{"formula": "Cr9In3O2", "sg": "C2", "xc": "ML-DFT-r2SCAN", "highest plasma frequency [eV]": 1.63}